Approximate values from a learned model for materials that may not exist

Calculations on the GaN–a-Ta₂Si₂O₉ interface with ML-r²SCAN with hybrid band edges (remark: a learned potential made the glass; this method failed a lab check) yield an E_c(Ta₂Si₂O₉) - E_c(GaN) of 1.94 eV.
With ML-r²SCAN+rVV10, we obtain for a Pt (111)/Ti-ended Ti₃SiC₂ (0001) stack (remark: this method failed a lab check) a work of separation of 6.14 J m⁻².
Calculations on the InGaAs (In fraction 0.3125)/Al₀.₈₇₅Ga₀.₁₂₅As₀.₆₂₅Sb₀.₃₇₅ interface (substrate: Si₀.₅Ge₀.₅(110)) with ML-HSE06+SOC (remark: this method failed a lab check) yield an E_v(In₀.₃₁₂₅Ga₀.₆₈₇₅As) - E_v(Al₀.₈₇₅Ga₀.₁₂₅As₀.₆₂₅Sb₀.₃₇₅) of -0.03 eV.
With ML-r²SCAN+rVV10 with HSE06 band edges, we obtain for CaF2-type NiSi₂ (110)/tetragonal SnO (001) (remark: this method failed a lab check) a barrier height Φ_Bn of -0.25 eV.
With ML-r²SCAN+rVV10 with HSE06 band edges, we obtain for Pd(111) on LaInO3(001) (orthorhombic perovskite structure) a barrier height Φ_Bn of 2.10 eV.
Calculations on the ZrN (100)/ML PdSe₂ junction with ML-r²SCAN+rVV10 with HSE06 band edges (remark: this method failed a lab check) yield a barrier height Φ_Bn of 0.93 eV.
Calculations on AuPd₂F₈ (C2/m) with ML-r2SCAN yield a hole effective mass of 2.61 m_e.
Calculations on Sc6Fe2ON (Fm-3m) with ML-r2SCAN yield a plasma frequency of 2.15 eV.